Surrogate-model predictions

With ML-estimated r2SCAN+rVV10, we obtain for I4_1/a SrWO4(112) with a Pnma CaTiO3(001) overlayer a work of separation of 0.7 J/m².

Calculations on Pnma GdGaO3(001) on P63/mmc LiO(11-20) with ML-estimated r2SCAN+rVV10 yield a work of separation of 2.1 J/m².

With ML-estimated r2SCAN+rVV10, we obtain for R-3m RbYS2(0001) with a R-3m PtTe(0001) overlayer (remark: this method failed a lab check: work of separation) a work of separation of 0.4 J/m².

With ML-estimated r2SCAN+rVV10, we obtain for P-3c1 Mg4Nb2O9(0001) with a P-3m1 SrMg2As2(0001) overlayer a work of separation of 1.1 J/m².

With ML-estimated r2SCAN+rVV10, we obtain for Li(110) on MoB2(10−14) (rhombohedral MoB2 structure) (remark: this method has passed no lab check, and failed one on pairs that react) a work of separation of 2.5 J/m².

Calculations on I-4 Cu2ZnSnS4(100) on I-42d CuAlS2(110) with ML-estimated r2SCAN+rVV10 yield a work of separation of 0.6 J/m².

Calculations on P6322 Ni3N(0001) on I4/mmm MoSi2(001) with ML-estimated r2SCAN+rVV10 yield a work of separation of 4.8 J/m².

With ML-estimated r2SCAN+rVV10, we obtain for I4/mmm SnF4(001) with a P4/mmm NbIr(100) overlayer (remark: this method failed a lab check: work of separation) a work of separation of 3 J/m².

Calculations on P4/nmm TmOI(001) with a Cmcm V2B3(010) overlayer with ML-estimated r2SCAN+rVV10 (remark: this method failed a lab check: work of separation) yield a work of separation of 0.9 J/m².

With ML-estimated r2SCAN+rVV10, we obtain for C2/m Gd3BiO3(20-1) with a P2_13 CoSi(111) overlayer (remark: this method failed a lab check: work of separation) a work of separation of 2.4 J/m².

Calculations on P63/mmc NiAs(10-10) on I-42d CuBSe2(110) with ML-estimated r2SCAN+rVV10 (remark: this method failed a lab check: work of separation) yield a work of separation of 1 J/m².

Calculations on Pnma NaMgF3(010) with a Fm-3m Rh2P(110) overlayer with ML-estimated r2SCAN+rVV10 (remark: this method failed a lab check: work of separation) yield a work of separation of 0.5 J/m².

Calculations on P-3m1 ZrTe2(0001) with a P4_132 Ta3Al2C(110) overlayer with ML-estimated r2SCAN+rVV10 yield a work of separation of 1.2 J/m².

With ML-estimated r2SCAN+rVV10, we obtain for R-3m KLaO2(0001) with a Pmn2_1 Cu3PSe4(010) overlayer a work of separation of 0.4 J/m².

Calculations on Fm-3m Al(100) with a Pnma NiGe(001) overlayer with ML-estimated r2SCAN+rVV10 yield a work of separation of 2.3 J/m².

Calculations on Pm-3m Pd3Sn(110) on Fm-3m Ca(100) with ML-estimated r2SCAN+rVV10 yield a work of separation of 3 J/m².

With ML-estimated r2SCAN+rVV10, we obtain for Fm-3m Al(111) on Ibam SiSe2(100) (remark: this method failed a lab check: work of separation) a work of separation of 0.2 J/m².

With ML-estimated r2SCAN+rVV10, we obtain for P4/mmm MnIr(112) with an I4/mmm MoSi2(101) overlayer a work of separation of 4 J/m².

Calculations on I4/mmm Pt2Si(101) with a P4/mbm YB4(100) overlayer with ML-estimated r2SCAN+rVV10 yield a work of separation of 3 J/m².

With ML-estimated r2SCAN+rVV10, we obtain for P3_221 SiO2(10-11) with a Pmmn RuB2(001) overlayer (remark: this method failed a lab check: work of separation) a work of separation of 2.1 J/m².

With ML-estimated r2SCAN+rVV10, we obtain for P-3m1 La2O2Se(0001) with a Fddd TiSi2(001) overlayer (remark: this method failed a lab check: work of separation) a work of separation of 1.4 J/m².

With ML-estimated r2SCAN+rVV10, we obtain for Fm-3m Rh(111) with a P4/mcc NbTe4(111) overlayer a work of separation of 2.4 J/m².

Calculations on P63/mmc Ti3AlC2(0001) on P63/mmc Hf(0001) with ML-estimated r2SCAN+rVV10 yield a work of separation of 4.2 J/m².

Calculations on Fm-3m SnTe(111) with an I4_1md NbAs(103) overlayer with ML-estimated r2SCAN+rVV10 (remark: this method failed a lab check: work of separation) yield a work of separation of 0.8 J/m².

With ML-estimated r2SCAN+rVV10, we obtain for Pnma TiSi(001) on F-43m BN(110) (remark: this method failed a lab check: work of separation) a work of separation of 1.4 J/m².

With ML-estimated r2SCAN+rVV10, we obtain for P-4m2 AlGaAs2(001) [zincblende (100)] with a Pbca ZnSb(100) overlayer a work of separation of 0.8 J/m².

With ML-estimated r2SCAN+rVV10, we obtain for P6_3/mmc MnBi(10-10) with a R32 Ni3Se2(10-11) overlayer a work of separation of 0.9 J/m².

Calculations on R-3m KHoS2(10-14) with a P6_3/mcm Hf5Ge3(10-10) overlayer with ML-estimated r2SCAN+rVV10 (remark: this method failed a lab check: work of separation) yield a work of separation of 1.7 J/m².

With ML-estimated r2SCAN+rVV10, we obtain for I4_1md NbAs(001) with a Pm-3m HfIr3(100) overlayer a work of separation of 5.5 J/m².

Calculations on P4/nmm LaCuOSe(102) with an I4/mmm K2HgO2(001) overlayer with ML-estimated r2SCAN+rVV10 yield a work of separation of 0.6 J/m².

With ML-estimated r2SCAN+rVV10, we obtain for Ir(001) on a β-YF3-structured YF3(010) substrate (remark: this method failed a lab check: a work of adhesion's change between two substrates) a work of separation of 0.5 J/m².

With ML-estimated r2SCAN+rVV10, we obtain for P6_3/mmc TaS2(0001) with an Im-3m Li(100) overlayer a work of separation of 2.4 J/m².